(PbO)0.758(Y2O3)0.143(Al2O3)0.099 glass | ML-r2SCAN+rVV10 (remark: a learned potential made the glass) | density: 7.00 g/cm³
amorphous Sb36As14Ti9Te41 | ML-r2SCAN+rVV10 (remark: a learned potential made the glass) | density: 5.69 g/cm³
(In2O3)0.472(Al2O3)0.38(SnO2)0.148 glass | ML-r2SCAN+rVV10 (remark: a learned potential made the glass) | density: 5.52 g/cm³
Ca81Mg16Bi3 glass (at.%) | ML-r2SCAN (remark: a learned potential made the glass) | density: 2.05 g/cm³
(B2O3)0.295(SiO2)0.43(ZnO)0.228(Al2O3)0.047 glass | ML-r2SCAN+rVV10 (remark: a learned potential made the glass) | density: 2.53 g/cm³
amorphous B66Na21Hf13 oxide | ML-r2SCAN+rVV10 (remark: a learned potential made the glass) | density: 3.21 g/cm³
amorphous Si52B39Pb9 oxide | ML-r2SCAN+rVV10 (remark: a learned potential made the glass) | density: 2.70 g/cm³
B26Se74 glass (at.%) | ML-r2SCAN+rVV10 (remark: a learned potential made the glass) | density: 3.73 g/cm³
amorphous As62Sn28S10 oxide | ML-r2SCAN+rVV10 (remark: a learned potential made the glass) | density: 4.52 g/cm³
(TeO2)0.603(ZrO2)0.279(La2O3)0.117 glass | ML-r2SCAN+rVV10 (remark: a learned potential made the glass) | density: 5.50 g/cm³
amorphous Zr59Si24Sb3Se14 | ML-r2SCAN+rVV10 (remark: a learned potential made the glass) | density: 5.92 g/cm³
Ge32Te22S46 glass (at.%) | ML-r2SCAN+rVV10 (remark: a learned potential made the glass) | density: 3.68 g/cm³